Estimates for ideal, clean interfaces

| formula | functional | remark | interfacial work of separation [J/m2] |
|---|---|---|---|
| Fe3Al (110)/NbIr (110) | ML-estimated r2SCAN+rVV10 | - | 4.8 |
| SrRuO3 (100)/Nb4AlC3 (0001) | ML-estimated r2SCAN+rVV10 | - | 3.4 |
| ZrIr3 (100)/IrGe4 (10-10) | ML-estimated r2SCAN+rVV10 | - | 4.3 |
| Ir4Si5 (001)/Mg2PN3 (100) | ML-estimated r2SCAN+rVV10 | this method failed a lab check: work of separation | 1.9 |
| Ti (0001)/RbBr (100) | ML-estimated r2SCAN+rVV10 | this method failed a lab check: work of separation | 0.5 |
| HfRu (100)/La2SiO5 (100) | ML-estimated r2SCAN+rVV10 | this method failed a lab check: work of separation | 1.9 |
| ThOS (001)/AlP (100) | ML-estimated r2SCAN+rVV10 | - | 1.1 |
| TaSi2 (10-10)/AlTi4N3 (0001) | ML-estimated r2SCAN+rVV10 | - | 4.3 |